# Learned estimates of DFT results

Formula, Space group, Method, Poisson ratio
Li3Mg2Zr5Ni3N11, P21, ML-r²SCAN, 0.236
CuP2RhSr2, P-6m2, ML-r²SCAN, 0.276
Ag2O8Pt3, C2/m, ML-r²SCAN, 0.386
As4Cu4Fe3O2, I4/mmm, ML-r²SCAN, 0.369
Pt2Si4W, C2/m, ML-r²SCAN, 0.278
NiSn3Sr, Cmmm, ML-r²SCAN, 0.244
YBe2, C2/m, ML-r²SCAN, 0.243
AgCu2Hf, Fm-3m, ML-r²SCAN, 0.367